Pr₃Au₂Zn₃ (#212) | ML-r²SCAN | interband ε2 at 1.25 eV: 32.9
Mg₈Rh₂Cu (#5) | ML-r²SCAN | interband ε2 at 1.25 eV: 25.2
Sr₅NbZn₆SbAu₃ (#139) | ML-r²SCAN | interband ε2 at 1.25 eV: 24.0
Pd5Cu3 (Cmmm) | ML-r²SCAN | interband ε2 at 1.25 eV: 28.1
SrPd₅P₂ (#71) | ML-r²SCAN | interband ε2 at 1.25 eV: 18.8
ordered Zr₀.₅Ti₀.₅Mo₇ (#65) | ML-r²SCAN | interband ε2 at 1.25 eV: 38.7
Cu₂Ag (#139) | ML-r²SCAN | interband ε2 at 1.25 eV: 2.46
La₅InCo₂ (#55) | ML-r²SCAN | interband ε2 at 1.25 eV: 31.9
La₂RhMg₄Mn₃ (#115) | ML-r²SCAN | interband ε2 at 1.25 eV: 30.7
FeGaAgO (#99) | ML-r²SCAN | interband ε2 at 1.25 eV: 23.1
Fe₇Co₂Ni₆ (#25) | ML-r²SCAN | interband ε2 at 1.25 eV: 20.2
Zn₃Al (#59) | ML-r²SCAN | interband ε2 at 1.25 eV: 32.0